Properties predicted by machine learning for known or invented materials.

Within ML-DFT (r2SCAN), Rb3La3US8 in R-3m (at 300 K) is found to have a monoisotopic lattice thermal conductivity of 1.84 W/(m K).
Within ML-r2SCAN+rVV10, the (10-1) surface of BeSb2 in P21/c is found to have a γ_surf of 0.69 J/m².
orthorhombic YMg5Pd2 in Immm, no. 71 was studied in ML-DFT-PBEsol, where its bulk modulus K equals 60 GPa.
Within ML-hybrid DFT (HSE06), rhombohedral PtAc2 in R-3m, no. 166 is found to have an estimated bandgap of 0.00 eV.
Within ML-r2SCAN+rVV10, amorphous Si40Ti32Nb28 oxide (remark: a learned potential made the glass) is found to have a formation energy E_f of -3.00 eV per atom.
Within ML-r2SCAN on a learned potential's paths, Se vacancy (V_Se) diffusion in cubic Pd16Se7 in I-43m, no. 217 (path: the easiest) is found to have a migration energy of 0.94 eV.
Within ML-DFT (r2SCAN), amorphous 35Y2O3-25.2Sc2O3-37.4SiO2-2.4La2O3 (mol%) (remark: a learned potential made the glass) is found to have an energy of formation of -3.47 eV per atom.
a trigonal Te(10-10)/tetragonal BaWO4(112) stack, fit 2 was studied in ML-r2SCAN+rVV10 (remark: this method failed a lab check), where its work of interfacial separation equals 0.32 J/m².
amorphous 76SiO2·24TiO2 was studied in an ML model of a learned potential, where its mass density ρm equals 2.42 g/cm3.
Within ML-HSE06 with spin–orbit coupling, the interface of Ga0.75Al0.25As with In0.4375Ga0.5625As0.3125Sb0.6875, (001) orientation, at the in-plane lattice constant of In0.875Al0.125As (remark: this method failed a lab check) is found to have a conduction band offset Ec(In0.4375Ga0.5625As0.3125Sb0.6875) − Ec(Al0.25Ga0.75As) of 0.09 eV.
a (110)-oriented tetragonal Ca5Ga2Sn surface in I4/mcm, no. 140 was studied in ML-DFT (r2SCAN), where its work function Φ equals 2.83 eV.
hexagonal Sb4GeS5 in P-6m2, no. 187 was studied in ML-DFT (r2SCAN), where its shear modulus G equals 12.0 GPa.